Estimated by a model fitted to DFT

When the Sc_Si-Fe_i complex in silicon is calculated with ML-HSE06, the complex binding energy, Sc_Si(0) + Fe_i(+1) → Sc_Si–Fe_i(+1) is 0.93 eV.